Estimates for ideal, clean interfaces

Cmcm NiB(010) on I4/mmm TiAl3(112)
functional: estimated r2SCAN+rVV10
interfacial work of separation: 3.2 J/m^2

CuAu$_{3}$(111) deposited on MgMoN$_{2}$(0001)
functional: estimated r2SCAN+rVV10
remark: this method failed a lab check: work of separation
interfacial work of separation: 2.3 J/m^2

AlTi$_{4}$N$_{3}$(0001) deposited on VNi$_{3}$(001)
functional: estimated r2SCAN+rVV10
interfacial work of separation: 5.7 J/m^2

I41md TaP(101) on I41/amd MoB(001)
functional: estimated r2SCAN+rVV10
interfacial work of separation: 3.7 J/m^2

P6422 TaSi2(10-11) on Pm-3m TmIn3(110)
functional: estimated r2SCAN+rVV10
interfacial work of separation: 2.4 J/m^2

Ni$_{3}$N(11-21) deposited on Bi$_{2}$O$_{2}$S(021)
functional: estimated r2SCAN+rVV10
remark: this method failed a lab check: work of separation
interfacial work of separation: 1.2 J/m^2

Pb(110) deposited on Y$_{3}$TaO$_{7}$(100)
functional: estimated r2SCAN+rVV10
remark: this method failed a lab check: work of separation
interfacial work of separation: 0.7 J/m^2

MoO$_{2}$(−101) with a Sb(0001) overlayer
functional: estimated r2SCAN+rVV10
remark: this method has passed no lab check, and failed one on pairs that react
interfacial work of separation: 0.3 J/m^2

FeP$_{2}$(101) deposited on Rb$_{2}$HgO$_{2}$(101)
functional: estimated r2SCAN+rVV10
interfacial work of separation: 0.3 J/m^2

V(100) deposited on Pd(110)
functional: estimated r2SCAN+rVV10
interfacial work of separation: 5 J/m^2

Hf$_{2}$S(0001) deposited on DyCl$_{3}$(021)
functional: estimated r2SCAN+rVV10
remark: this method failed a lab check: work of separation
interfacial work of separation: 1.5 J/m^2